Estimates, from a fitted model

compound | ML-estimated Poisson's ratio
Ba0.92Zr4Sb9.4Sn2.6: 0.27
MgGe2: 0.29
LaPdYb: 0.35
I<sub>13</sub>Nd<sub>3</sub>Pb<sub>2</sub>: 0.28
CaH<sub>4</sub>O<sub>6</sub>Se: 0.33
Ge<sub>2</sub>Mn: 0.21
Co<sub>3</sub>GaLa<sub>2</sub>: 0.36
C<sub>2</sub>GeHf<sub>3</sub>: 0.22
C<sub>3</sub>Ca<sub>2</sub>NZr<sub>2</sub>: 0.23
F<sub>2</sub>: 0.27
CdS5N10H4: 0.30
H<sub>2</sub>O<sub>5</sub>TiZn<sub>2</sub>: 0.35
Fe0.04Mn0.96: 0.22
As<sub>4</sub>Hf<sub>3</sub>: 0.26
NaCu<sub>0.18</sub>Sn<sub>1.82</sub>O<sub>4</sub>: 0.31
C<sub>3</sub>MnN<sub>3</sub>Sr<sub>3</sub>: 0.31
LaP<sub>8</sub>Pr<sub>3</sub>Rh<sub>8</sub> (I4/mmm): 0.29
Nd2Ge2O7: 0.31
Cl<sub>6</sub>KSn<sub>2</sub>: 0.29
CoH<sub>5</sub>S<sub>6</sub>Se: 0.29
AlV: 0.27
Hf<sub>3</sub>Si<sub>2</sub>W<sub>3</sub>Zr<sub>2</sub>: 0.27
TaF2: 0.36
HfOTiZr: 0.27
Ca4YbBi3O10: 0.27
K<sub>0.4</sub>Cs<sub>0.6</sub>F: 0.30
ScMg3 (P63/mmc): 0.25
B<sub>2</sub>Hf<sub>3</sub>: 0.23
AlLa<sub>2</sub>P<sub>4</sub>Y: 0.26
V2TmSe: 0.27
Eu2Bi3I13: 0.28
K0.99In0.01Br: 0.28